Values estimated by a neural network

At the ML-r²SCAN+D3 level, As₂₇Ge₁₅Si₁₄Te₃₆Se₈ glass (remark: a learned potential made the glass) shows a formation energy per atom (ΔE_f) of 0.0 eV atom⁻¹.

At the ML-HSE06 + SOC level, the interface of In₀.₁₂₅Ga₀.₈₇₅As₀.₉₃₇₅P₀.₀₆₂₅ with ZnSe₀.₈₇₅Te₀.₁₂₅, strained to GaAs (001) (remark: this method failed a lab check) shows a conduction-band edge of ZnSe₀.₈₇₅Te₀.₁₂₅ above that of In₀.₁₂₅Ga₀.₈₇₅As₀.₉₃₇₅P₀.₀₆₂₅ of 0.2 eV.

According to ML-r2SCAN, Ruddlesden–Popper Sr₃Ru₂O₇ (I4/mmm) has a shear modulus of 79 GPa.

According to ML-r2SCAN, Fe₂CoMo₁₈ (Cc) has a predicted E_g of 0.0 eV.

According to ML-r²SCAN+rVV10, Sb₃₆In₁₁S₄₅Se₈ glass (remark: a learned potential made the glass) has a formation energy per atom (E_form) of -0.3 eV atom⁻¹.

According to an ML model of a dielectric-dependent hybrid + SOC, the interface of NaTaO₃ with NaSbO₃, strained to AgNbO₃ (001) (remark: this method failed a lab check) has a conduction-band edge of NaSbO₃ above that of NaTaO₃ of -1.6 eV.

At the ML-r2SCAN level, the neutral N vacancy in LaMgTiN₃ (Cmcm) (nitrogen-rich environment) shows an energy of formation of 2.7 eV.

At the ML-HSE06 level, CsSrPuBr₆ (P-31c) shows a predicted E_g of 3.7 eV.